Neural-network predictions for known or invented materials (not first-principles results):

We ran ML-r2SCAN on Y4ZnGa3 (Imm2) and found that its states at Fermi level is 0.590 per eV per atom.

When MnIrZn2 (I4/mmm) is calculated with ML-r2SCAN, the reflectance (450 nm) is 52.1 %.